BaCu2Al3 [Cmcm] | ML-r2SCAN | ħω_p (r²SCAN): 2.83 eV
CaLuIr4 [F-43m] | ML-r2SCAN | Drude plasma energy ħΩ_p: 3.52 eV
La3Mg3PdCuAl [P-6] | ML-r2SCAN | Drude plasma energy ħΩ_p: 2.89 eV
Rh3Al4Ru2 [C2] | ML-r2SCAN | Drude plasma energy ħΩ_p: 4.51 eV
HfTaCo [Fmmm] | ML-r2SCAN | Drude plasma energy ħΩ_p: 2.70 eV
Si2GeAs3Ir12S6 [P2/m] | ML-r2SCAN | Drude plasma energy ħΩ_p: 2.96 eV
Ti5Ir2In4 [Pbam] | ML-r2SCAN | Drude plasma energy ħΩ_p: 2.08 eV
Bi2IrO6 [P42/mnm] | ML-r2SCAN | Drude plasma energy ħΩ_p: 2.11 eV
Sc3FeC [Pm-3m] | ML-r2SCAN | Drude plasma energy ħΩ_p: 2.35 eV
TaCo3AuC [R3] | ML-r2SCAN | Drude plasma energy ħΩ_p: 1.64 eV
BaSr4Zn5 [P4/mmm] | ML-r2SCAN | Drude plasma energy ħΩ_p: 4.42 eV
CuZn [Pmma] | ML-r2SCAN | Drude plasma energy ħΩ_p: 8.93 eV
ScNi2Ga3 [Cmcm] | ML-r2SCAN | Drude plasma energy ħΩ_p: 3.89 eV
Ca5ScSe6 [R3m] | ML-r2SCAN+rVV10 | Drude plasma energy ħΩ_p: 1.81 eV
ZrFe2CoSn4Pd6 [R3m] | ML-r2SCAN | Drude plasma energy ħΩ_p: 3.25 eV
Pm4Si3 [I-43d] | ML-r2SCAN | Drude plasma energy ħΩ_p: 0.75 eV
Sr2BaSc [P4mm] | ML-r2SCAN | Drude plasma energy ħΩ_p: 1.63 eV
AlSi3C3 [P63/mcm] | ML-r2SCAN | Drude plasma energy ħΩ_p: 3.51 eV
Ba2Bi [I4/mmm] | ML-r2SCAN, from the Fermi surface | mean free-carrier plasma frequency ω_pl: 1.61 eV
BiMo2O7 [P4/nbm] | ML-r2SCAN+rVV10 | Drude plasma energy ħΩ_p: 2.52 eV
WN [P63mc] | ML-r2SCAN | ħω_p (r²SCAN): 3.82 eV
Ti2OsAl [Pmma] | ML-r2SCAN | Drude plasma energy ħΩ_p: 2.77 eV
Mg3Ga [Pmmn] | ML-r2SCAN | Drude plasma energy ħΩ_p: 6.40 eV
Mg2CuGa [P21/m] | ML-r2SCAN | Drude plasma energy ħΩ_p: 6.11 eV